YInSe₂ (yttrium indium selenide) (space group R3̄m, rhombohedral)
functional: ML-DFT (r2SCAN)
hole mass: 0.239 m_e

Li₄As₃ClF₁₆ (space group C2/c, monoclinic)
functional: ML-DFT (r2SCAN)
hole mass: 21.2 m_e